# Approximate values from a learned model for possibly hypothetical materials

## SnCuS2 in P63/mmc
ML-r²SCAN results
electron-phonon resistivity at 300 K: 48 uOhm cm

## In0.1875Al0.8125P/GaAs0.5625P0.4375 on GaAs0.3125P0.6875(001)
ML-HSE06 with spin–orbit coupling results
remark: this method failed a lab check
conduction band discontinuity ΔEc (positive if higher in GaAs0.5625P0.4375): 0.54 eV

## FrNiPS4 in P42/mnm, temp. 300 K
ML-r2SCAN+rVV10 results
phonon thermal conductivity of the isotopically pure crystal: 1.19 W/(m K)

## BaGaAl in P-6m2
ML-r²SCAN results
electron-phonon resistivity at 300 K: 68 uOhm cm